Rough figures, taken from calculations and perturbed at random

approximate HSE06 gives N_{i} diffusion in cubic yttrium aluminum oxide (Y3Al5O12) (No. 230) (garnet, q = +3) a migration barrier (in all three dimensions) of 1.22 eV.
approximate r²SCAN predicts that O_{i} diffusion in tetragonal ordered In0.5Ga0.5As (No. 115) (ordered zinc-blende, q = 0) has a migration barrier (within the (0 0 1) plane) of 1.99 eV.
approximate r²SCAN predicts that Ar_{i} diffusion in monoclinic hafnium oxide (HfO2) (No. 14) (monoclinic, q = 0) has a migration barrier (within the (1 0 0) plane) of 1.49 eV.
approximate r²SCAN predicts that W_{i} diffusion in cubic zinc selenide (ZnSe) (No. 216) (zinc-blende, q = +1, unpaired electrons: 1) (remark: The search reached its limit of time before it had tried every likely hop, so a lower path is likelier than usual; If the spin changes on the way, to 3 unpaired electrons, the barrier in r2SCAN could be as low as 0.72 eV) has a migration barrier (in all three dimensions) of 1.49 eV.
approximate r²SCAN gives H_{i} diffusion in monoclinic ordered Hf0.5Zr0.5O2 (No. 7) (ordered ferroelectric, q = -1) a migration barrier (along [0 0 1]) of 0.62 eV.